Estimates for ideal, clean interfaces

Task: estimate the surrogate r2SCAN+rVV10 result for Nb3B2 (110) on top of LaSn3 (100).
Answer: separation work 3.1 J/m^2

Q: What does surrogate r2SCAN+rVV10 give for P21/c Co2Al9(001) on I4/mmm Pt2Si(100)?
A: The separation work is 3.5 J/m^2.

Task: estimate the surrogate r2SCAN+rVV10 result for InGa3N4 (010) [wurtzite (11-20)] on top of NaMgF3 (010).
Answer: separation work 1.5 J/m^2

Task: estimate the surrogate r2SCAN+rVV10 result for HfRu (110) on top of CaI2 (0001) (remark: this method failed a lab check: work of separation).
Answer: separation work 0.2 J/m^2

Q: What does surrogate r2SCAN+rVV10 give for Y3Ge5 (011) on top of AlInN2 (100) [wurtzite (11-20)] (remark: this method failed a lab check: work of separation)?
A: The separation work is 2.2 J/m^2.

Q: What does surrogate r2SCAN+rVV10 give for aluminium diboride-type MgB2 (10−11) covered by Hf (0001) (remark: this method has passed no lab check, and failed one on pairs that react)?
A: The ideal work of separation (W_sep) is 4.1 J/m^2.

Q: What does surrogate r2SCAN+rVV10 give for cubic ZnS (110) on top of PdS2 (001)?
A: The separation work is 0.3 J/m^2.

Q: What does surrogate r2SCAN+rVV10 give for RuP2 (101) on top of BaWO4 (001)?
A: The separation work is 0.6 J/m^2.

Task: estimate the surrogate r2SCAN+rVV10 result for P-3m1 Sb2Te(0001) on Fm-3m Cu(100).
Answer: separation work 1.4 J/m^2

Q: What does surrogate r2SCAN+rVV10 give for ScAl3 (100) on top of cubic CdSe (100) (remark: this method failed a lab check: work of separation)?
A: The separation work is 1.3 J/m^2.

Task: estimate the surrogate r2SCAN+rVV10 result for Pnma Ir2Si(001) on R3m InSe(0001) (remark: this method failed a lab check: work of separation).
Answer: separation work 0.7 J/m^2

Q: What does surrogate r2SCAN+rVV10 give for Hf3Ge2 (110) on top of ZrGe (001)?
A: The separation work is 2.8 J/m^2.

Task: estimate the surrogate r2SCAN+rVV10 result for BaSnO3 (100) on top of HgF2 (110).
Answer: separation work 1.5 J/m^2

Task: estimate the surrogate r2SCAN+rVV10 result for C2/m NbTe2(20-1) on Pnma Ir2Si(001).
Answer: separation work 1.2 J/m^2

Task: estimate the surrogate r2SCAN+rVV10 result for HfH2 (101) on top of BaGeO3 (001) (remark: this method failed a lab check: work of separation).
Answer: separation work 0.9 J/m^2

Q: What does surrogate r2SCAN+rVV10 give for W2B (001) on top of TbN (100) (remark: this method failed a lab check: work of separation)?
A: The separation work is 3.3 J/m^2.

Q: What does surrogate r2SCAN+rVV10 give for Ti5Al2C3 (0001) on top of LiPd (0001)?
A: The separation work is 4.5 J/m^2.

Q: What does surrogate r2SCAN+rVV10 give for V3Ge (100) on top of V3Sn (110)?
A: The separation work is 5.3 J/m^2.

Task: estimate the surrogate r2SCAN+rVV10 result for WC-terminated ζ-Fe2N-type W2C (110) covered by CuZn (110) (remark: this method has passed no lab check, and failed one on pairs that react).
Answer: ideal work of separation (W_sep) 3.2 J/m^2

Q: What does surrogate r2SCAN+rVV10 give for Pb (100) on top of IrP3 (100) (remark: this method failed a lab check: work of separation)?
A: The separation work is 1 J/m^2.

Task: estimate the surrogate r2SCAN+rVV10 result for LaSb (100) on top of HfW2 (111).
Answer: separation work 2.5 J/m^2

Task: estimate the surrogate r2SCAN+rVV10 result for SrGa4 (101) on top of SrNbO3 (010).
Answer: separation work 1.4 J/m^2

Q: What does surrogate r2SCAN+rVV10 give for I4/mmm TiAl3(112) on P4/nmm BiOF(001) (remark: this method failed a lab check: work of separation)?
A: The separation work is 1.1 J/m^2.

Task: estimate the surrogate r2SCAN+rVV10 result for CuSe2 (010) on top of Mo (100).
Answer: separation work 3.9 J/m^2